Machine-learning estimates, not calculations

Within ML-r2SCAN+rVV10, K(111) on top of bcc W(100) is found to have a work of separation of 1 J/m².

Within ML-r2SCAN+rVV10, Sr(111) on WSi2(101) (molybdenum disilicide structure) (remark: this method has passed no lab check, and failed one on pairs that react) is found to have a work of separation of 2.2 J/m².

Within ML-r2SCAN+rVV10, P63/m Ti3Se4(10-10) on Cmc21 BaMgF4(010) (remark: this method failed a lab check: work of separation) is found to have a work of separation of 0.7 J/m².

Within ML-r2SCAN+rVV10, PtGe₂(101) on top of MoSi₂(001) is found to have a work of separation of 2.5 J/m².

SrSnO₃(010) on top of TiCoSb(100) was studied in ML-r2SCAN+rVV10, where its work of separation equals 2.5 J/m².

Within ML-r2SCAN+rVV10, TiSi₂(021) (Cmcm) on top of BaF₂(110) (remark: this method failed a lab check: work of separation) is found to have a work of separation of 0.4 J/m².

SrNbO₃(101) on top of TiSi₂(010) (Cmcm) was studied in ML-r2SCAN+rVV10, where its work of separation equals 2.7 J/m².

Ag(111) on top of RbLaSe₂(101̄4) was studied in ML-r2SCAN+rVV10 (remark: this method failed a lab check: work of separation), where its work of separation equals 0.6 J/m².

Pnma LaCrO3(001) on Pnma Sb2S3(100) was studied in ML-r2SCAN+rVV10, where its work of separation equals 0.6 J/m².

Within ML-r2SCAN+rVV10, FeNi(101) on top of Hf(101̄0) is found to have a work of separation of 4 J/m².

Within ML-r2SCAN+rVV10, Fe(110) on top of Pb₃O₄(100) (remark: this method failed a lab check: work of separation) is found to have a work of separation of 3 J/m².

Within ML-r2SCAN+rVV10, a Ni(001) coating on WO₃(1̄01) (remark: this method failed a lab check: a work of adhesion's change between two substrates) is found to have a work of separation of 1.2 J/m².

Bi₂Ir₂O₇(100) on top of Ti₅Te₄(110) was studied in ML-r2SCAN+rVV10, where its work of separation equals 1.6 J/m².

Within ML-r2SCAN+rVV10, I4/mmm WSi2(001) on Pm-3n Nb3Au(100) is found to have a work of separation of 4.2 J/m².

Na₂S(111) on top of BP(110) was studied in ML-r2SCAN+rVV10, where its work of separation equals 0.4 J/m².

Within ML-r2SCAN+rVV10, Pnnm Pd2B(010) on Pm-3m Ni3Si(100) is found to have a work of separation of 3.9 J/m².